Surrogate-model predictions

According to ML-estimated HSE, vanadium in an interstitial position neighboring selenium incorporated on the oxygen sublattice in monoclinic HfO$_2$ [No. 14] (remark: shallow levels aren't counted) has a (1-/2-) charge transition level above the VBM of 5.5 eV.